Machine-learning estimates, not calculations

| crystal | functional | remark | work of separation [J/m²] |
|---|---|---|---|
| P-6m2 WN(10-10) with a P2_12_12 Pd7Se4(010) overlayer | ML-r²SCAN+rVV10 | - | 1.39 |
| R-3m Bi2GeTe4(0001) on P21/m PbTi3O7(100) | ML-r²SCAN+rVV10 | - | 0.28 |
| Im-3m Fe(110) on Pm-3m Ti3AlC(100) | ML-r²SCAN+rVV10 | - | 4.37 |
| Fm-3m AgBr(110) with a P6_3/mmc Ti3AlC2(0001) overlayer | ML-r²SCAN+rVV10 | this method failed a lab check: work of separation | 2.54 |
| Fd-3m MgSc2S4(100) with an I-4 Cu2ZnSnS4(001) overlayer | ML-r²SCAN+rVV10 | - | 1.27 |
| C2/m BaBiO3(111) with a F-43m TiPtGe(100) overlayer | ML-r²SCAN+rVV10 | - | 2.83 |
| Fm-3m PtIn2(111) with a P-3m1 PtTe2(0001) overlayer | ML-r²SCAN+rVV10 | - | 0.73 |
| Fm-3m Ir2P(100) with a P4/mmm FePd(001) overlayer | ML-r²SCAN+rVV10 | - | 7.1 |